Throughout this document, values are a machine-learned model's estimates of what the named functional would produce, not calculations or measurements. Some random noise has been added.

The ML-predicted r2SCAN+rVV10 result for the interfacial work of separation of the TiN(001)/PtSi(011) (MnP structure) junction incorporating 1/2 ML of B (remark: this method has passed no lab check, and failed one on pairs that react) is about 2.16 J/m².
If ML-predicted r2SCAN is used for interstitial Zn sitting between the amorphous SiO2 film and the Si(001) surface (remark: an idealized interface; a learned potential made the glass), the resulting dopant segregation energy (positive if the dopant prefers the semiconductor interior to every interface site) is -0.9 eV.
The ML-predicted r2SCAN data give the interfacial segregation energy for the Cl interstitial at the junction of PdTe (relaxed from COD 1538227) and Si(111) (remark: an idealized interface) as -2.66 eV.
For zinc-blende BAs with a single O atom replacing As sitting right next to the Ta interstitial, the ML-predicted HSE06 binding energy (drop in energy from two distant neutral defects to one neutral pair) is about 3.16 eV.
